Estimates, from a fitted model

Columns: ML-estimated bandgap [eV]; ML-estimated enthalpy of formation [eV/atom]; ML-estimated melting point [K]
Ga2SiTe [I-42d], 1.44, -0.24, 1013
Cu2CdGeS0.9Se3.1, 1.48, -0.43, 1090
Rb2Zn3S4 [Ibam, orthorhombic], 3.85, -1.2, 1338
CsPbI0.4Br2.6, 2.29, -1.4, 814
Cs1.95Li0.05HgSe2H4O2, 2.29, -0.9, 621
Cu2P7HO14, 2.97, -1.9, 713
Al3AgS5, 3.50, -1.2, 1374
CsTaMoO6, 3.25, -2.5, 1522
Ga3AgTe5, 1.19, -0.40, 1030
Ag0.0168Bi2Cu0.4032Se3, 0.63, -0.33, 939
Cu4SiSe4, 1.74, -0.35, 1126
Na3Ta3Bi2O12, 3.37, -2.4, 1491
S2O5, 4.97, -1.2, 246
InCr4S4Te4, 0.48, -0.63, 1275
Mo0.98W0.02Pb2O5 [C2/m, monoclinic], 4.16, -1.7, 1200
Rb2SnF0.9Cl5.1, 4.47, -1.9, 767
Na3Ga3Ge7Se20, 2.44, -0.61, 888
Rb2W2Cr2O17, 2.14, -1.6, 638
ClBr, 2.50, -0.12, 219
Sr2ZrSi4O12 [P21/m], 6.79, -3.4, 1864
Ga0.69Sb1.31S0.3, 0.68, -0.27, 856
Ca5Nb4O15, 4.06, -3.2, 2006
Y6Mn3Ni3Pt2O22, 1.47, -2.5, 1855
Na0.1Ti0.9O2, 3.25, -3.2, 1744
La2MoSe2O10, 3.61, -2.3, 1294
CoV1.95Mo0.05GdO8, 1.98, -2.5, 1509
Ag1.96Se0.97Br0.03, 0.48, -0.14, 1103
HgCl0.9I0.1, 3.15, -0.64, 519
V2BH7Se4S2O6, 1.92, -1.0, 572
EuTiTaSe6, 0.46, -1.3, 1349
Gd2O6S, 6.58, -3.0, 1873
Ca3V2CuMo2O13, 1.55, -2.5, 1549